Rough figures, taken from calculations and perturbed at random

Task: estimate the approximate DFT-HSE06 result for a tungsten-on-hafnium substitution neighboring a sulfur-on-oxygen substitution (WHf–SO) in m-hafnium oxide (remark: a level of S_O–W_Hf may be missing).
Answer: complex binding energy (positive = bound) for neutral defects 0.71 eV

Q: What does approximate DFT-HSE06 give for an interstitial fluorine atom neighboring a titanium-on-silicon substitution (F_i–Ti_Si) in 4H-silicon carbide?
A: The complex binding energy (positive = bound) for Fermi energy at mid-gap is 0.19 eV.

Task: estimate the approximate DFT-HSE06 result for a nitrogen-on-oxygen substitution neighboring a hafnium-on-aluminum substitution (NO–HfAl) in corundum (alumina).
Answer: (-1/-2) level relative to the valence band maximum 7.81 eV

Task: estimate the approximate DFT-HSE06 result for a strontium-on-hafnium substitution neighboring a lanthanum-on-zirconium substitution (SrHf–LaZr) in ordered Hf0.5Zr0.5O2 (Pc, #7) (ordered alloy).
Answer: (0/-1) level relative to the valence band maximum 0.99 eV

Task: estimate the approximate DFT-HSE06 result for a gallium-on-silicon substitution neighboring an arsenic-on-silicon substitution (GaSi–AsSi) in α-quartz silica.
Answer: complex binding energy (positive = bound) for (As_Si-Ga_Si)^-2 formed from As_Si^-1 + Ga_Si^-1 -1.13 eV